Surrogate-model predictions

AlN, Cl$_{\mathrm{i}}$-Zn$_{\mathrm{Al}}$ pair / ML-estimated HSE06 / binding energy (neutral pair from neutral constituents, > 0 is attractive) 3.4 eV
GaN, Cu$_{\mathrm{i}}$-Na$_{\mathrm{Ga}}$ pair / ML-estimated HSE06 / binding energy (neutral pair from neutral constituents, > 0 is attractive) 4.89 eV
alpha-Al2O3 [R-3c], Ba on Al's site next to Ta on Al's site / estimated HSE06 / binding energy ((Ba$_{\mathrm{Al}}$-Ta$_{\mathrm{Al}}$)′′ formed from Ba$_{\mathrm{Al}}$′ + Ta$_{\mathrm{Al}}$′, > 0 is attractive) 0.14 eV
m-HfO$_{2}$, W$_{\mathrm{Hf}}$-Cd$_{\mathrm{Hf}}$ pair / ML-estimated HSE06 / binding energy (Fermi energy at mid-gap, > 0 is attractive) 1.16 eV
4H-SiC, complex formed by an interstitial Ni atom and vanadium incorporated on the Si sublattice / ML-estimated HSE06 / binding energy (Fermi energy at mid-gap, > 0 is attractive) 0.79 eV
molybdenite (MoS$_{2}$) [P6$_{3}$/mmc], Si$_{\mathrm{S}}$-N$_{\mathrm{S}}$ pair / estimated HSE06 / binding energy (neutral pair from neutral constituents, > 0 is attractive) 0.77 eV
baddeleyite (ZrO$_{2}$), S$_{\mathrm{O}}$-Al$_{\mathrm{Zr}}$ pair / ML-estimated HSE06 / binding energy ((Al$_{\mathrm{Zr}}$-S$_{\mathrm{O}}$)$^{•••••••}$ formed from Al$_{\mathrm{Zr}}^{•}$ + S$_{\mathrm{O}}^{••••••}$, > 0 is attractive) 3.16 eV
beta-Si$_{3}$N$_{4}$ [P6$_{3}$/m], Si$_{\mathrm{N}}$-Ga$_{\mathrm{N}}$ pair / ML-HSE06 / binding energy ((Ga$_{\mathrm{N}}$-Si$_{\mathrm{N}}$)′′′ formed from Ga$_{\mathrm{N}}$′′ + Si$_{\mathrm{N}}$′, > 0 is attractive) 0.12 eV
Si, Na$_{\mathrm{i}}$-H$_{\mathrm{i}}$ pair / surrogate HSE06 / binding energy ((H$_{\mathrm{i}}$-Na$_{\mathrm{i}}$)$^{×}$ formed from H$_{\mathrm{i}}$′ + Na$_{\mathrm{i}}^{•}$, > 0 is attractive) 1 eV
cuprite (Cu$_{2}$O), In$_{\mathrm{Cu}}$-As$_{\mathrm{O}}$ pair / estimated HSE06 / binding energy ((As$_{\mathrm{O}}$-In$_{\mathrm{Cu}}$)$^{×}$ formed from As$_{\mathrm{O}}$′ + In$_{\mathrm{Cu}}^{•}$, > 0 is attractive) 0.87 eV